Values estimated by a neural network for real and hypothetical materials.

[ML-HSE06+SOC] interface of InP with In₀.₁₈₇₅Al₀.₈₁₂₅As₀.₆₈₇₅Sb₀.₃₁₂₅ on a (001) GaSb substrate (remark: this method failed a lab check): E_v(InP) - E_v(In₀.₁₈₇₅Al₀.₈₁₂₅As₀.₆₈₇₅Sb₀.₃₁₂₅) = -0.29 eV